Estimates for ideal, clean interfaces

Compound & Functional & Remark & Work of separation [J/m²] \\
\hline
film of Pd$_3$Te$_2$ (021) [Cmcm] on SrPd$_5$ (10-10) [P6/mmm] & ML-estimated r²SCAN+rVV10 & - & 2.48 \\
film of La (0001) [P6$_3$/mmc] on In (001) [I4/mmm] & ML-estimated r²SCAN+rVV10 & - & 2.04 \\
film of CdSe (11-20) [P6$_3$mc] on Sm$_2$O$_2$S (0001) [P-3m1] & ML-estimated r²SCAN+rVV10 & - & 0.58 \\
P-3m1 Co2AlSi2(01-11) on Fm-3m PaAs(100) & ML-estimated r²SCAN+rVV10 & - & 2.28 \\
film of In (110) [I4/mmm] on LuIr$_2$ (100) [Fd-3m] & ML-estimated r²SCAN+rVV10 & - & 2.73 \\
film of PrB$_6$ (111) [Pm-3m] on WB$_2$ (10-12) [P6$_3$/mmc] & ML-estimated r²SCAN+rVV10 & - & 2.45 \\
film of HfO$_2$ (001) [P4$_2$/nmc] on Sb$_2$Te$_2$Se (0001) [R-3m] & ML-estimated r²SCAN+rVV10 & - & 0.33 \\
P63mc GaN(0001)A on R-3m CsICl2(01-12) & ML-estimated r²SCAN+rVV10 & - & 1.01 \\
P-6m2 MoP(0001) on P42/mnm SnO2(101) & ML-estimated r²SCAN+rVV10 & this method failed a lab check: work of separation & 3.76 \\
film of Nb$_3$Au (100) [Pm-3n] on HfMo$_2$ (100) [Fd-3m] & ML-estimated r²SCAN+rVV10 & - & 5.6 \\
Pmmn TaNi3(100) on Pm-3m TmAu(111) & ML-estimated r²SCAN+rVV10 & - & 3.31 \\
film of Ta (110) [Im-3m] on Y$_4$C$_5$ (100) [Pbam] & ML-estimated r²SCAN+rVV10 & - & 2.22 \\
P212121 Ag2SiO3(011) on F-43m GaN(110) & ML-estimated r²SCAN+rVV10 & - & 1.89 \\
film of ScS (100) [Fm-3m] on BaCu$_4$S$_3$ (010) [Cmcm] & ML-estimated r²SCAN+rVV10 & this method failed a lab check: work of separation & 0.45 \\
C2/m Zn2V2O7(110) on I4/mmm Bi2O2Te(103) & ML-estimated r²SCAN+rVV10 & - & 0.65 \\
P4132 Ta3Al2C(110) on Pm-3m Ca3SnO(110) & ML-estimated r²SCAN+rVV10 & this method failed a lab check: work of separation & 1.94 \\
film of Nb$_2$Se (100) [C2/m] on Mo$_3$Ge (111) [Pm-3n] & ML-estimated r²SCAN+rVV10 & - & 2.82 \\
film of TiH$_2$ (101) [I4/mmm] on 4H SiC (10-10) & ML-estimated r²SCAN+rVV10 & this method failed a lab check: work of separation & 2.59 \\
I-42m V3S(101) on P6/mmm TaB2(0001) & ML-estimated r²SCAN+rVV10 & - & 4.24 \\
film of TiAl$_3$ (101) [I4/mmm] on LiPb (10-11) [R-3m] & ML-estimated r²SCAN+rVV10 & - & 1.81 \\
Cmcm SrSn(010) on F-43m LiZnN(110) & ML-estimated r²SCAN+rVV10 & this method failed a lab check: work of separation & 1.11 \\
film of Ag (111) [Fm-3m] on Hf$_3$Al$_3$C$_5$ (0001) [P6$_3$/mmc] & ML-estimated r²SCAN+rVV10 & - & 2.65 \\
film of PtSn (10-11) [P6$_3$/mmc] on C (0001) [P6$_3$/mmc] & ML-estimated r²SCAN+rVV10 & - & 0.53 \\
film of CdTe (111)B [F-43m] on La$_2$GeI$_2$ (0001) [R-3m] & ML-estimated r²SCAN+rVV10 & - & 0.24 \\